## amorphous Zn52N48 (at.%)
ML-r2SCAN meta-GGA results
remark: a learned potential made the glass
material density: 5.4 g/cm^3

## ScGeBO5 (1 2 0) (space group P212121, #19)
ML-r2SCAN meta-GGA results
specific surface energy: 1.0 J m⁻²

## amorphous SiO2–B2O3–P2O5 (71.8 mol% SiO2, 19.9 mol% B2O3, 8.3 mol% P2O5)
ML-r²SCAN with HSE06's shift results
remark: a learned potential made the glass; this method failed a lab check
predicted band gap energy by the Tauc method: 8.0 eV

## Pr3Sb4Si6 (space group P-3m1, #164)
ML-r2SCAN meta-GGA results
intraband plasma frequency: 3.4 eV

## CsKTeCl6 (space group P312, #149)
ML-r²SCAN+rVV10 results
hole effective mass mp*: 19 m0

## NaPd3Ge2 (0 0 1) (space group Imma, #74)
ML-r2SCAN meta-GGA results
specific surface energy: 1.0 J m⁻²

## BaReO4 (space group I41/a, #88)
ML-r²SCAN+rVV10 results
predicted energy band gap: 0.6 eV

## La6ZnGa2SiPt2 (space group P3m1, #156)
ML-r2SCAN meta-GGA results
remark: without LO-TO splitting
highest Γ-point phonon frequency: 200 cm^-1

## amorphous Mo40Al31Y20Zr9
ML-r2SCAN meta-GGA results
remark: a learned potential made the glass; the modulus is about 15% above a fully relaxed glass's
Young modulus: 100 GPa

## PdBiSb (space group P213, #198)
ML-r2SCAN meta-GGA results
elastic shear modulus: 32 GPa

## Ca3ZnCu2Ge9O24 (space group P-1, #2)
ML-r2SCAN meta-GGA results
remark: without LO-TO splitting
highest Γ-point phonon frequency: 882 cm^-1

## NaTbCa2Sb2O (space group R3m, #160)
ML-r²SCAN+rVV10 results
bulk elastic modulus: 53 GPa

## Rh4Cd2Al3 (space group Amm2, #38)
ML-r2SCAN meta-GGA results
bulk elastic modulus: 154 GPa

## tetragonal CuAlS2 (101)/tetragonal HfO2 (001) junction
ML-r²SCAN+rVV10 results
remark: this method failed a lab check
work of separation: 1.0 J m⁻²

## Hf5Ti6Si5 (space group C2/m, #12)
ML-r2SCAN meta-GGA results
ΔHf: -0.7 eV per atom

## CoRe/a-Al2O3 interface
ML-r2SCAN meta-GGA results
remark: a learned potential made the glass; this method failed a lab check
EWF: 4.4 eV